# Surrogate-model predictions for known or invented materials

crystal & space group & functional & estimated band gap [eV] \\
\hline
Sr$_{3}$LaTi$_{2}$O$_{8}$ & P1, no. 1 & ML-r2SCAN+U+rVV10 & 0.52 \\